Surrogate-model predictions

At the ML-estimated r²SCAN+rVV10 level, Mo$_{2}$GaC (10-10) grown on actinium dihydride (110) shows a work of separation W$_{sep}$ of 1.51 J m-2.

At the ML-estimated r²SCAN+rVV10 level, potassium zinc fluoride (100) grown on silver aluminum sulfide (101) shows a work of separation W$_{sep}$ of 1.2 J m-2.

According to ML-estimated r²SCAN+rVV10, Sr$_{2}$Nb$_{5}$O$_{9}$ (001) grown on Ni$_{3}$Sn$_{4}$ (001) has a work of separation W$_{sep}$ of 1.24 J m-2.

According to ML-estimated r²SCAN+rVV10, platinum digermanide (110) grown on platinum disulfide (0001) (remark: this method failed a lab check: work of separation) has a work of separation W$_{sep}$ of 0.43 J m-2.

According to ML-estimated r²SCAN+rVV10, nickel (111) grown on dititanium carbide (111) has a work of separation W$_{sep}$ of 5.34 J m-2.

According to ML-estimated r²SCAN+rVV10, tin (100) in contact with VSi-terminated A15-type trivanadium silicide (001) (remark: this method has passed no lab check, and failed one on pairs that react) has a work of separation W$_{sep}$ of 2.41 J m-2.

At the ML-estimated r²SCAN+rVV10 level, NbAu$_{2}$ (10-11) grown on zinc antimonate (100) (remark: this method failed a lab check: work of separation) shows a work of separation W$_{sep}$ of 2.37 J m-2.

At the ML-estimated r²SCAN+rVV10 level, cesium lead chloride (100) grown on ilmenite-type calcium stannate (10-14) shows a work of separation W$_{sep}$ of 0.84 J m-2.

At the ML-estimated r²SCAN+rVV10 level, La$_{2}$BiO$_{2}$ (101) grown on Cu$_{2}$MgSiS$_{4}$ (010) (remark: this method failed a lab check: work of separation) shows a work of separation W$_{sep}$ of 0.71 J m-2.

According to ML-estimated r²SCAN+rVV10, Cu$_{2}$SnTe$_{3}$ (121) grown on Sr$_{4}$P$_{2}$O (101) (remark: this method failed a lab check: work of separation) has a work of separation W$_{sep}$ of 1.01 J m-2.

At the ML-estimated r²SCAN+rVV10 level, TmAu (111) grown on YCu$_{5}$ (0001) shows a work of separation W$_{sep}$ of 2.97 J m-2.

At the ML-estimated r²SCAN+rVV10 level, hafnium tritelluride (001) grown on HgCdO$_{2}$ (11-1) (remark: this method failed a lab check: work of separation) shows a work of separation W$_{sep}$ of 0.47 J m-2.